Surrogate-model predictions for known or invented materials (not first-principles results):

ML-HSE predicts that Cs3Rb3Ce2U4S12 (space group P-1) has an estimated bandgap energy of 0.71 eV.

ML-HSE predicts that monoclinic SrSb10O10Te6 (space group C2/c) has an estimated bandgap energy of 1.12 eV.

ML-HSE predicts that orthorhombic Ba3Zr3Be6N10 (space group Pnma) has an estimated bandgap energy of 2.49 eV.

ML-HSE predicts that Mn2CaCuCr2F14 (space group C2/c) has an estimated bandgap energy of 3.36 eV.